{"formula": "Ga0.07Ge0.17S0.76 glass", "xc": "an ML model of a learned potential", "volumetric mass density [g/cm^3]": 2.40}
{"formula": "La0.57Hf0.43O1.715 glass", "xc": "ML-r2SCAN+rVV10", "remark": "a learned potential made the glass", "elastic modulus (E) [GPa]": 99}